cubic Pd21Fe5Sc40O14 (#214) by ML-r²SCAN => D(E_F) 0.474 per eV per atom
ZrPd3Si3 (Cmcm) by ML-r²SCAN => D(E_F) 0.343 per eV per atom
rhombohedral PuSc2S (#166) by ML-r²SCAN => D(E_F) 0.79 per eV per atom
Y3Ag4Bi2 (C2/m) by ML-r²SCAN => D(E_F) 0.330 per eV per atom